Task: estimate the ML-r²SCAN with HSE06 band edges result for V$_{3}$B$_{2}$/AlGaSb$_{2}$(001) (remark: this method failed a lab check).
Answer: Φ$_{Bp}$ 0.29 eV

Task: estimate the ML-r²SCAN with HSE06 band edges result for TaIr/diamond(110) (remark: this method failed a lab check).
Answer: Φ$_{Bp}$ 0.99 eV

Task: estimate the ML-r²SCAN with HSE06 band edges result for PtIn$_{2}$/BeTe(110) (remark: this method failed a lab check).
Answer: Φ$_{Bp}$ 0.62 eV

Task: estimate the ML-r²SCAN with HSE06 band edges result for Hf$_{2}$Si/InGaP$_{2}$(001) (remark: this method failed a lab check).
Answer: Φ$_{Bp}$ 1.01 eV